Approximate values: calculated results with some random noise added.

The approximate HSE06 + SOC functional places the electron SBH shift for S_Si at the a-Ti0.50(Si,Ge)0.50/Si0.5Ge0.5 contact (sample 10, plane 1, site 1, neighbors: 2 Ti, 2 Ge, 1 Si) at 0.03 eV.
Question: For the vacancy–Zn complex (Vac_Ga–Zn_Ga) in IGZO (P2/m, No. 10, ordered arrangement of the alloy atoms) (remark: the host may rearrange around Zn_Ga–v_Ga(0); the host may rearrange around v_Ga(0); v_Ga can rearrange into a lower defect), what is the binding energy E_b (neutral pair from neutral constituents, positive = bound) in approximate HSE06? Answer: 1.34 eV.
For Hf2Si deposited on β-Ga2O3(001) (remark: this method failed its lab check), the electron injection barrier at the approximate r2SCAN with HSE06 band edges level of theory is about -0.02 eV.
When Sr5Si3 deposited on Si(110) is treated with approximate r2SCAN with HSE06 band edges, the electron injection barrier is about 0.5 eV.
Result for Be on Ga's site next to Zn on Ga's site in β-Ga2O3 (C2/m), approximate HSE06 level, binding energy E_b (neutral pair from neutral constituents, positive = bound): about 0.8 eV.
What does approximate r2SCAN+rVV10 with HSE06 band edges give for the valence-band offset (HfSSe minus MoSSe) of a bilayer with MoSSe on top of HfSSe (remark: this method failed a lab check: barrier for holes)? about -0.5 eV.
Note on the H–H complex (H_i–H_i) in cuprous oxide (Pn-3m, No. 224): binding energy E_b (neutral pair from neutral constituents, positive = bound) with approximate HSE06 is about 1.7 eV.
In the approximate HSE06 description of Nb on Hf's site next to Zr on Hf's site in monoclinic HfO2 (P21/c), the binding energy E_b (Fermi level at the host's own trapped hole's level, positive = bound) is about -0.3 eV.
Question: For Sc migration by the vacancy mechanism in ZnSe (F-43m, zinc-blende, on Zn's site, paired with a vacancy of Zn, charge -1), what is the energy of the highest-lying transition state in which the impurity atom moves in approximate HSE06? Answer: about 0.8 eV.
Method: approximate HSE06; property: metastable (−/2−) level's depth below the conduction band minimum; structure: the Si–Ge complex (Si_Al–Ge_Al) in aluminum nitride; value: about 0.02 eV.
Using approximate HSE06, we find that the binding energy E_b (neutral pair from neutral constituents, positive = bound) for the vacancy–N complex (Vac_Zn–N_O) in IGZO (P2/m, No. 10, ordered arrangement of the alloy atoms) (remark: the host may rearrange around N_O–v_Zn(0); N_O–v_Zn can rearrange into a lower defect; the host may rearrange around v_Zn(0)) is about 2.7 eV.
Going by approximate dielectric-dependent hybrid + SOC, the valence-band offset (β-Al0.25In0.25Ga1.5O3 minus β-AlGaO3) for β-Al0.25In0.25Ga1.5O3/β-AlGaO3 on β-Ga2O3(−201) (remark: this method failed a lab check: barrier for holes) should be 0.31 eV.
